Compound	Symmetry	Method	Formation energy [eV/atom]
monoclinic Y5Mg5B4P6Pd25	#11	ML-r2SCAN	-0.79
Ga3Ag21Ru16	P-3m1	ML-r2SCAN	0.07
monoclinic CsAlAs2Se6S	#5	ML-r²SCAN+rVV10	-0.56
tetragonal Hf8C3N2	#123	ML-r2SCAN	-1.13